Output of a DFT surrogate for known or invented materials.

Cd<sub>4</sub>Se<sub>3</sub>S (Pmn2<sub>1</sub>), S-site N (N<sub>S</sub>); ML-HSE06 (remark: further charges may be stable); E(0/-) - E<sub>VBM</sub> 0.31 eV
HfInB (P-3m1), migration of the Hf vacancy, path: the easiest; ML-r2SCAN on a learned potential's paths; E<sub>m</sub> 3.06 eV
Li5AsO (P21/m); ML-HSE06; high-frequency dielectric constant ε<sub>∞</sub> 5.29
Sr<sub>2</sub>MnO<sub>4</sub> (Fd-3m); ML-r2SCAN, quasi-harmonic to first order; mean linear thermal expansion coefficient at 300 K from r2SCAN 8.8 10⁻⁶/K